Machine-learning estimates for materials that may not exist (not calculations)

| Crystal | Space group | Case | Method | Surface formation energy [J/m^2] |
|---|---|---|---|---|
| BiAlS2 | Pnma | (210) face | ML-r²SCAN+rVV10 | 0.46 |